Values estimated by a neural network for real and hypothetical materials (not first-principles results):

Al3Re on ZrO2, interfacial oxygen 7 nm⁻² / ML-r2SCAN (remark: a learned potential made the glass; this method failed a lab check) / effective work function of the metal on the dielectric: 3.62 eV